Estimated by a model fitted to DFT

Compound & Symmetry & System & Method & Result \\
\hline
wurtzite AlN & - & Ta_Al-H_i complex & ML-HSE06 & fixed-charge binding energy for Ta_Al(+2) + H_i(+1) → Ta_Al–H_i(+3) -0.96 eV \\
cubic BAs & F-43m & nearest-neighbor pair of a Ni atom at an interstitial site and F on the As site & estimated HSE06 & fixed-charge binding energy for F_As(+2) + Ni_i(0) → F_As–Ni_i(+2) 0.5 eV \\
ZrSiO4 & I41/amd & Fe_Si substitutional defect directly beside an extra Na atom between lattice sites & surrogate HSE06 & binding energy when E_F lies at mid-gap 0.65 eV \\
Hf0.5Zr0.5O2 in hafnia's polar orthorhombic form, with Hf and Zr in alternate (001) planes & - & Ag_Hf-Ca_Zr complex & estimated HSE06 & reaction energy gain for Ag_Hf(-3) + Ca_Zr(-2) → Ag_Hf–Ca_Zr(-5) -0.68 eV \\
4H-SiC & - & As on Si's site next to Sc on C's site & ML-predicted HSE06 & binding energy (positive if they attract) (Fermi level at the conduction band's bottom) 1.24 eV \\
rock-salt MgO & - & nearest-neighbor pair of a hydrogen interstitial and carbon substituting for oxygen & ML-estimated HSE06 & binding energy (positive if they attract) (C_O(0) + H_i(+1) → C_O–H_i(+1)) 1.44 eV \\
hafnon, HfSiO4 & - & Sb atom occupying a Si site next to a vacancy on the Si site & ML-predicted HSE06 & binding energy, neutral complex from neutral partners 3.91 eV \\
diamond cubic Si & - & Cr at an interstitial site and one Na atom in an interstitial position on neighbouring sites & ML-estimated HSE06 & reaction energy gain for Cr_i(0) + Na_i(+1) → Cr_i–Na_i(+1) 0.3 eV \\